About these data: all values are estimated by a machine-learned model of the named method and are neither calculated nor measured. Some random noise has been added.

Density functional theory with estimated HSE06 puts the trapping energy (energy released when the neutral cluster binds one more neutral interstitial) for the defect in Ge (Fd-3m) made by adding interstitial Nb to a monovacancy with three Sn substituted in its first shell at 2.08 eV.
The estimated HSE06 result for the defect-pair binding energy (all species neutral, positive for attraction) of Pt at an interstitial site in the first coordination shell of Li on the Ge sublattice in SiGe (F-43m) is 4.5 eV.
The attachment energy (one extra neutral interstitial joining a neutral cluster, positive if bound) for H at an interstitial site held at a vacancy with four In on neighbouring lattice sites in silicon, according to estimated HSE06, is about 1.9 eV.
The total neutral-cluster binding energy obtained with estimated HSE06 for a vacancy decorated with two Te and one Mg on adjacent substitutional sites in Si (Fd-3m) is 7.71 eV.
According to estimated HSE06, the binding energy (cost of moving the two defects far apart, all species neutral) for a complex of substitutional Pt on the Si site and the Cd-on-Si substitution at nearest-neighbour separation in silicon equals about 0.6 eV.
Method: estimated HSE06; property: pairing energy (isolated neutral defects minus neutral pair, positive if bound); structure: a substitutional Br atom in the first coordination shell of the Al_Si substitutional defect in Si (Fd-3m); value: 2.33 eV.
System: Mo substituting for Ge and an extra Cu atom between lattice sites on neighbouring sites in Ge (Fd-3m); functional: estimated HSE06; binding energy (neutral pair relative to its separate neutral parts, positive if bound): 2.0 eV.
Our estimated HSE06 estimate of the incremental interstitial binding energy for a vacant site bordered by two C in substitutional positions in germanium after capturing the Mn_i defect (remark: all defects neutral) is 4.48 eV.
For the B_i defect with an extra Cl atom between lattice sites as its nearest neighbour in germanium, we find the estimated HSE06 neutral-state binding energy to be 1.1 eV.
Going by estimated HSE06, the interstitial trapping energy for a vacant site bordered by four Al in substitutional positions in silicon after capturing an extra B atom between lattice sites (remark: all defects neutral) should be 3.6 eV.
